Surrogate-model predictions for materials that may not exist.

We ran ML-r2SCAN+rVV10 on TiSe2 in bilayer form (remark: this method failed a lab check) and found that its ideal work of separation is 0.329 J/m². We ran ML-r2SCAN+rVV10 on Sb0.53Te0.35Se0.12 glass (remark: a learned potential made the glass) and found that its energy of formation is 0.01 eV/atom. When Co2Zr3B2N3 (I4/mmm, no. 139) is calculated with ML-r2SCAN meta-GGA, the bulk elastic modulus is 265 GPa. When monolayer GaS on Mo(111) is calculated with ML-r2SCAN+rVV10 with HSE06 band edges (remark: this method failed a lab check), the n-type Schottky barrier is 1.00 eV. We ran ML-r2SCAN meta-GGA on a neutral S vacancy defect in YNb2S6 (yttrium niobium sulfide) (C2/m, no. 12) (S-rich conditions) and found that its energy of formation is 2.06 eV. When SrAg2SiSe3O (P1, no. 1) is calculated with ML-r2SCAN and r2SCAN+rVV10, the total (electronic + ionic) dielectric constant is 12.7. When aluminum silicon boron zirconium oxynitride glass (Al0.35Si0.28B0.19Zr0.18O1.554N0.117) is calculated with ML-r2SCAN+rVV10 (remark: a learned potential made the glass), the energy of formation is -2.93 eV/atom. When La2PI2 in bilayer form is calculated with ML-r2SCAN+rVV10 (remark: this method failed a lab check), the ideal work of separation is 0.207 J/m². When GaIn(PO4)2 (I-4m2, no. 119) is calculated with ML-r2SCAN meta-GGA, the valence-band hole effective mass is 2.51 m0. We ran ML-r2SCAN+rVV10 on the (001) surface of ThSF2 (Pmmn) and found that its VBM depth below vacuum is 6.80 eV. We ran ML-r2SCAN with HSE06 band edges on S vacancy in PbZn26S27 (F-43m) (remark: further charges may be stable) and found that its transition level ε(0/−1) measured from the VBM is 2.03 eV. When Rb15La2Sm3Al4B6O30 (P2_1/c, no. 14) is calculated with ML-r2SCAN meta-GGA, the enthalpy of formation is -2.72 eV/atom.